| compound | space group | method | result |
|---|---|---|---|
| TiNiGe₂ (titanium nickel germanide) | Cmcm | ML-DFT-r2SCAN | resistivity ρ at 300 K 45 micro-ohm cm |
| Hf₃Zr₃BeGe₂ (hafnium zirconium beryllium germanide) | P6̄2m | ML-DFT-r2SCAN | formation enthalpy -0.6 eV/atom |